# A fitted model's guesses (not simulated directly)

formula & symmetry & system & theory & remark & formation energy with Fermi level in mid gap [eV] \\
\hline
HgCd$_{2}$S$_{3}$ & Cc & Ni$_{\mathrm{Hg}}$ defect, in the growth environment that most promotes this defect & ML-r2SCAN+rVV10 with HSE06 band edges & further charges may be stable & 0.58 \\